Estimates, from a fitted model

Table. ML-estimated Young's modulus [gigapascals].
Sb2Ge3, 78
NbMnCO, 252
La2N0.05C2.899, 111
Fe0.95Te0.85S0.15, 53
Ga6Ta7, 259
chromium tritelluride, 52
Au19Cs5, 46.6
PdNiCr, 216
SiC1.017B0.0142O0.0008, 425
K2TeC2, 28.6
WSi0.0806C0.9264, 606
Si2Ag, 100
Zr0.92Hf0.08C, 400
SrGeH2O4, 87
orthorhombic AlTiSi [Cmcm], 215
Zn0.2Mn2.8O1.95, 143
Zn4TmYb2Ge5, 93
OsHo2CeO7, 186
tetragonal Co4Nb4Si7 [I4/mmm], 327
Nd0.6Ho1.4Si2O7, 160
Ru0.9Pt0.1 [P63/mmc], 459
La0.2Y0.8Ni5, 179
Fe5Sm3O12, 182
Hf2Sr3S7, 89
Ta0.55V0.45C, 499
KVCoO4, 63
NbHo2YO7, 203
Mn2B3, 361
monoclinic Sn2.9Ga0.02Cd0.98 [P21/m], 43.4
HfZrTaTiVC5, 437
Al2Sm2BaO7, 239
Ti0.89Zr0.11B2, 557